Predictions of a model fitted to DFT for possibly hypothetical materials

Calculations on a crystalline HfTaN2/HfO2 gate stack with ML-DFT (r2SCAN) (remark: a learned potential made the glass) yield an unrelaxed interfacial separation energy per unit area of 1.4 J/m2.

Calculations on the (01-12) surface of RaSn3Se4 (R-3m) with ML-r2SCAN+rVV10 yield a surface energy γ of 0.3 J/m2.

With ML-r2SCAN+rVV10, we obtain for amorphous Sn50Ga35In15 oxide (remark: a learned potential made the glass) a ΔE_f of -1.8 eV/atom.

With ML-HSE06+SOC, we obtain for the In0.125Al0.5Ga0.375As–Al0.8125Ga0.1875As0.5625P0.4375 heterointerface, strained to ZnS (110) (remark: this method failed a lab check) a conduction band offset ΔE_c (positive if lower in the first layer) of -0.1 eV.

With ML-DFT (r2SCAN), we obtain for the ruthenium–zirconium anti-site defect pair in Zr5Ru6Sb (No. 9) (charge: 0) an energy required to interchange two atoms on nearby lattice sites of 2.5 eV.

With ML-DFT (r2SCAN), we obtain for a (20-1)-oriented surface of Gd2Zr3SnTeO13 (No. 15) (from the bulk band edges) a VBM depth below vacuum of 6.1 eV.

With ML-DFT (r2SCAN), we obtain for the (11-2) surface of Zr3B3Al (C2/m) an E_vac − E_F of 3.9 eV.

Calculations on a dilute Ti dopant in Sn (tin) (No. 141) with ML-DFT (r2SCAN) yield a ΔH_sol (elemental solute reference) of 0.6 eV.

With ML-r2SCAN+rVV10, we obtain for orthorhombic PdGe (111)/cubic BaZrO3 (100), lattice match 2 (remark: this method failed a lab check) a work per unit area to separate the interface into two free surfaces of 1.2 J/m2.

Calculations on BeInSb2 (No. 29) with ML-HSEsol yield an estimated band-gap energy of 0.0 eV.

With ML-r2SCAN+rVV10, we obtain for CaPbCu2SnTe4 (P1) an elastic shear modulus of 22 GPa.

With ML-hybrid DFT (HSE06), we obtain for amorphous 28.2Al2O3·52.6SiO2·19.2TiO2 (remark: a learned potential made the glass) an estimated band gap E_g including band-tail states of 4.5 eV.

With ML-DFT-PBEsol, we obtain for a (100)-oriented surface of Sr3AlGe3 (No. 12) an E_vac − E_F of 2.7 eV.

With ML-DFT (r2SCAN), we obtain for Bi2CdSe4 (Fd-3m) an estimated band-gap energy of 0.9 eV.

Calculations on a (211)-oriented surface of scheelite-type silver perrhenate (from the bulk band edges) with ML-hybrid DFT (HSE06) yield a VBM depth below vacuum of 8.1 eV.

Calculations on Ti3CoH6C3N8O4 (No. 2) with ML-r2SCAN+rVV10 yield an electron effective mass of 9 m_e.